Estimates for ideal, clean interfaces

trigonal Ni2In3 (0001) grown on marcasite-type OsSb2 (010) | ML-r2SCAN+rVV10 (remark: this method failed a lab check: work of separation) | ideal work of separation 1.65 J/m²
monoclinic CuAl (001) grown on β-PbF2 (110) | ML-r2SCAN+rVV10 (remark: this method failed a lab check: work of separation) | ideal work of separation 1.03 J/m²
cubic NbRuSb (100) grown on stannite Cu2CdSnTe4 (001) | ML-r2SCAN+rVV10 | ideal work of separation 2.1 J/m²
monoclinic La2Si2O7 (011) grown on cubic Rb2S (110) | ML-r2SCAN+rVV10 | ideal work of separation 1 J/m²
hexagonal Ti2InN (0001) grown on cubic CoAl (110) | ML-r2SCAN+rVV10 | ideal work of separation 4.86 J/m²
cubic ScAs (100) grown on D022 NbGa3 (001) | ML-r2SCAN+rVV10 | ideal work of separation 2.23 J/m²
fcc Th (100) grown on tetragonal SnO2 (100) | ML-r2SCAN+rVV10 (remark: this method failed a lab check: work of separation) | ideal work of separation 4.96 J/m²
hexagonal Sc5Ge3 (10-10) grown on hexagonal Zr5Al3C (10-10) | ML-r2SCAN+rVV10 | ideal work of separation 3.54 J/m²
Be (0001) in contact with MgB2 (10−11) | ML-r2SCAN+rVV10 (remark: this method has passed no lab check, and failed one on pairs that react) | ideal work of separation 2.6 J/m²
P63mc CdS(0001)A on Fm-3m Rb2O(111) | ML-r2SCAN+rVV10 | ideal work of separation 0.47 J/m²
monoclinic TiO (20-1) grown on orthorhombic In4Se3 (010) | ML-r2SCAN+rVV10 (remark: this method failed a lab check: work of separation) | ideal work of separation 1.19 J/m²
B2 TiRe (110) grown on anti-ThCr2Si2-type La2BiO2 (101) | ML-r2SCAN+rVV10 | ideal work of separation 2.14 J/m²
rhombohedral PdCoO2 (0001) grown on rhombohedral CsICl2 (12-32) | ML-r2SCAN+rVV10 (remark: this method failed a lab check: work of separation) | ideal work of separation 1.67 J/m²
bcc Mo (110) grown on B2 ErMg (110) | ML-r2SCAN+rVV10 | ideal work of separation 3.3 J/m²
hexagonal Nb2AlC (0001) grown on hexagonal Hf (10-10) | ML-r2SCAN+rVV10 | ideal work of separation 4.51 J/m²
hexagonal NbN (10-10) grown on tetragonal Zr2Si (211) | ML-r2SCAN+rVV10 | ideal work of separation 3.67 J/m²
hexagonal WB2 (0001) grown on α-SrTa2O6 (100) | ML-r2SCAN+rVV10 (remark: this method failed a lab check: work of separation) | ideal work of separation 1.68 J/m²
cubic SrHg (110) grown on orthorhombic AuSn4 (001) | ML-r2SCAN+rVV10 | ideal work of separation 1.57 J/m²
cubic ScS (100) grown on tetragonal PdHg (110) | ML-r2SCAN+rVV10 | ideal work of separation 1.36 J/m²
orthorhombic TiGe2 (111) grown on tetragonal TaO2 (100) | ML-r2SCAN+rVV10 | ideal work of separation 1.26 J/m²
C15 HfMo2 (110) grown on cubic ZrB12 (110) | ML-r2SCAN+rVV10 | ideal work of separation 6.32 J/m²
fcc Pd (100) grown on rhombohedral RbHoS2 (0001) | ML-r2SCAN+rVV10 (remark: this method failed a lab check: work of separation) | ideal work of separation 0.44 J/m²
Co(0001) on Ni2Si(101) (Co2Si structure) | ML-r2SCAN+rVV10 (remark: this method has passed no lab check, and failed one on pairs that react) | ideal work of separation 4.16 J/m²
tetragonal BaWO4 (001) grown on tetragonal Zn3P2 (001) | ML-r2SCAN+rVV10 | ideal work of separation 0.65 J/m²
D0a TaNi3 (100) grown on fcc Ag (111) | ML-r2SCAN+rVV10 | ideal work of separation 2.99 J/m²
Zr (0001) in contact with MgO (110) | ML-r2SCAN+rVV10 (remark: this method failed a lab check: a work of adhesion's change between two substrates) | ideal work of separation 2.47 J/m²
monoclinic CuAl (11-2) grown on half-Heusler YNiSb (110) | ML-r2SCAN+rVV10 (remark: this method failed a lab check: work of separation) | ideal work of separation 2.36 J/m²
tetragonal WSi2 (110) grown on fcc Al (100) | ML-r2SCAN+rVV10 | ideal work of separation 2.87 J/m²
C15 HfMo2 (111) grown on 413 MAX phase AlTi4N3 (0001) | ML-r2SCAN+rVV10 | ideal work of separation 5.84 J/m²
fcc Pt (111) grown on antiperovskite Ti3InN (111) | ML-r2SCAN+rVV10 | ideal work of separation 5.47 J/m²
hexagonal Zr (10-11) grown on tetragonal PbTiO3 (210) | ML-r2SCAN+rVV10 (remark: this method failed a lab check: work of separation) | ideal work of separation 3.29 J/m²
tetragonal TiAl (101) grown on Td-TaIrTe4 (001) | ML-r2SCAN+rVV10 | ideal work of separation 1.09 J/m²